Se dissolved in Cu at 500 K | ML-DFT-r2SCAN | Gibbs energy of GB segregation: -0.8 eV
Au dissolved in Ni at 750 K | ML-DFT-r2SCAN | Gibbs energy of GB segregation: -0.6 eV
As dissolved in Ti at 550 K | ML-DFT-r2SCAN | Gibbs energy of GB segregation: -0.5 eV
Cl in Al at 650 K | ML-DFT-r2SCAN | Gibbs energy of GB segregation: -1.4 eV